| crystal | symmetry | functional | remark | result |
|---|---|---|---|---|
| NaZnN | P6_3mc, no. 186 | ML-r2SCAN | - | electronic contribution to the dielectric constant from r2SCAN 6.37 |
| Al0.1875Ga0.8125N/HgO, (10−10) orientation, at the in-plane lattice constant of Al0.1875Ga0.8125N | - | ML-HSE06 with spin–orbit coupling | this method failed a lab check | electron barrier from Al0.1875Ga0.8125N into HgO -1.32 eV |